| formula | space group | theory | static dielectric constant ε0 |
|---|---|---|---|
| Ba2InBiTe5 | Pnma | ML-r²SCAN and r²SCAN+rVV10 | 20.6 |
| tetragonal C40H32N2O4 | No. 96 | ML-r²SCANh | 3.65 |
| trigonal Ca2Al4Si5S18 | No. 149 | ML-r²SCAN | 7.5 |
| tetragonal RbBaZrNbO6 | No. 139 | ML-r²SCAN | 101 |